# ML estimates for possibly hypothetical materials (not simulated directly)

[ML-r2SCAN with hybrid band edges] amorphous Mg1O0.86N0.1 on Ge7Sn (remark: a learned potential made the glass; this method failed a lab check): electron tunneling barrier = 2.20 eV
[ML-r2SCAN with hybrid band edges] Mg2Sc2O5/InAs stack (remark: a learned potential made the glass; this method failed a lab check): electron tunneling barrier = 3.30 eV
[ML-r2SCAN with hybrid band edges] GaLaO3/GaN stack (remark: a learned potential made the glass; this method failed a lab check): electron tunneling barrier = 1.33 eV
[ML-r2SCAN with hybrid band edges] La0.8B0.2O1.5/GaN stack (remark: a learned potential made the glass; this method failed a lab check): electron tunneling barrier = 2.00 eV
[ML-r2SCAN with hybrid band edges] amorphous SrTiO3 on GaN (remark: a learned potential made the glass; this method failed a lab check): electron tunneling barrier = 1.69 eV
[ML-r2SCAN with hybrid band edges] amorphous Nb1O1.52N0.65 on Si (remark: a learned potential made the glass; this method failed a lab check): electron tunneling barrier = -0.16 eV
[ML-r2SCAN with hybrid band edges] amorphous Ir0.5Sc0.5O1.29N0.14 on Si (remark: a learned potential made the glass; this method failed a lab check): electron tunneling barrier = 0.86 eV
[ML-r2SCAN with hybrid band edges] Zr0.9Al0.1O1.19N0.51/4H-SiC stack (remark: a learned potential made the glass; this method failed a lab check): electron tunneling barrier = -0.26 eV